Estimates, from a fitted model

ML-estimated highest Γ-point phonon frequency [cm⁻¹]
Tl2MnP2H2O8F2 = 2243
Y2MnCuO6 = 649
NdFe3(BS3)4 = 860
TiPdSb = 241
InP0.5Sb0.5 = 313
TlO2 = 635
CsCSeS = 1268
MgSc0.85In0.15O4B = 1283